A fitted model's guesses for possibly hypothetical materials:

With ML-HSE06, we obtain for BaRaBiI (P63mc, #186) a predicted band-gap energy of 1.44 eV.
Calculations on Cs2Rb3Nb5O15 (P21/c, #14) with ML-DD-r²SCANH with spin-orbit coupling yield a predicted band-gap energy of 5.30 eV.
With ML-HSE06, we obtain for BaReO4Cl (Pmn21, #31) a predicted band-gap energy of 4.78 eV.
Calculations on N12H8B2I2 (C2/m, #12) with ML-HSE06 yield a predicted band-gap energy of 4.44 eV.
Calculations on ZrAu6N12H4 (Fmm2, #42) with ML-HSE06 yield a predicted band-gap energy of 0.96 eV.
Calculations on WZn7P16 (Fm-3m, #225) with ML-HSE06 yield a predicted band-gap energy of 0.06 eV.
With ML-HSE06, we obtain for MgCu3O2(AsO4)2 (C2/m, #12) a predicted band-gap energy of 1.55 eV.
With ML-GW (G0W0 from r²SCAN), we obtain for Sr3AsP2 (P-62m, #189) a predicted band-gap energy of 1.44 eV.